compound	space group	case	method	remark	result
GeNb$_2$O$_7$	Cm	-	ML-HSE	-	estimated energy gap 3.77 eV
Mn6Co5Ru	Immm	-	ML-r²SCAN	-	formation energy from the elements -0.11 eV per atom
Cs$_2$Bi$_2$(SO$_3$)$_3$F$_2$	Cm	fluorine hopping between interstitial positions, ion charge: -1, path: the easiest	ML-r²SCAN on a learned potential's paths	-	diffusion barrier 0.27 eV
TmMg(110) [Pm$\bar{3}$m]/AlSb(110) [F$\bar{4}$3m] interface	-	-	ML-r²SCAN+rVV10 with HSE06 band edges	this method failed a lab check; 4f levels left out	electron barrier height 0.79 eV